Surrogate-model predictions for known or invented materials

amorphous Si0.69B0.31O1.17N0.45; ML-r2SCAN with HSE06's shift (remark: a learned potential made the glass; this method failed a lab check); estimated band gap energy by the Tauc method 5.54 eV